# Estimates from a network trained on simulations (not calculations)

At the ML-r²SCAN+rVV10 with HSE06 band edges level, hexagonal TaSi2(10-10) on top of cubic GaSb(110) (remark: this method failed a lab check) shows an electron barrier height of 0.56 eV.

At the ML-r²SCAN+rVV10 with HSE06 band edges level, tetragonal Hf3Si2(111) on top of tetragonal AlInAs2(100) [zincblende (110)] (remark: this method failed a lab check) shows an electron barrier height of 0.51 eV.

According to ML-r²SCAN+rVV10 with HSE06 band edges, monoclinic Nb2Se(001) on top of rhombohedral In2O3(01-12) (remark: this method failed a lab check) has an electron barrier height of -0.33 eV.

At the ML-r²SCAN+rVV10 with HSE06 band edges level, fcc Ni(100) on top of trigonal Rb2PtC2(10-10) (remark: this method failed a lab check) shows an electron barrier height of 1.27 eV.

At the ML-r²SCAN+rVV10 with HSE06 band edges level, CuAu-type NbIr(110) on top of monoclinic Nb2O5(100) (remark: this method failed a lab check) shows an electron barrier height of 0.42 eV.

At the ML-r²SCAN+rVV10 with HSE06 band edges level, Cu3Au-type VIr3(110) on top of orthorhombic K2S3(010) (remark: this method failed a lab check) shows an electron barrier height of 0.71 eV.

At the ML-r²SCAN+rVV10 with HSE06 band edges level, cubic Nb3Pt(100) on top of cubic SiGe(110) (remark: this method failed a lab check) shows an electron barrier height of 0.73 eV.

At the ML-r²SCAN+rVV10 with HSE06 band edges level, I4/mcm Fe2B(001) on Fm-3m NaF(100), fit 2 (remark: this method failed a lab check) shows an electron barrier height of 3.77 eV.

According to ML-r²SCAN+rVV10 with HSE06 band edges, I41/amd YSi2(001) on Pm-3m KMgH3(110) (remark: this method failed a lab check) has an electron barrier height of 0.86 eV.

According to ML-r²SCAN+rVV10 with HSE06 band edges, hexagonal NiSb(10-10) on top of bixbyite Gd2O3(110) (remark: this method failed a lab check; 4f levels left out) has an electron barrier height of 2.27 eV.

At the ML-r²SCAN+rVV10 with HSE06 band edges level, Fm-3m Cu(110) on Ama2 Sr2GeSe4(010) (remark: this method failed a lab check) shows an electron barrier height of 0.66 eV.

At the ML-r²SCAN+rVV10 with HSE06 band edges level, TiSi2(001) (Cmcm) on top of monoclinic ZrO2(111) (remark: this method failed a lab check) shows an electron barrier height of 1.06 eV.

According to ML-r²SCAN+rVV10 with HSE06 band edges, Pm-3m TiRu(110) on C2/m Y2Si2O7(010) (remark: this method failed a lab check) has an electron barrier height of 2.09 eV.

At the ML-r²SCAN+rVV10 with HSE06 band edges level, face-centered cubic Au(110) on top of orthorhombic Ba5Sb4(100) (remark: this method failed a lab check) shows an electron barrier height of 0.36 eV.

At the ML-r²SCAN+rVV10 with HSE06 band edges level, hexagonal TaSi2(10-10) on top of orthorhombic GeSe(100), coincidence cell 2 (remark: this method failed a lab check) shows an electron barrier height of 0.52 eV.

According to ML-r²SCAN+rVV10 with HSE06 band edges, tetragonal TiAlN2(001) [rock salt (100)] on top of cubic CuI(110) (remark: this method failed a lab check) has an electron barrier height of 0.95 eV.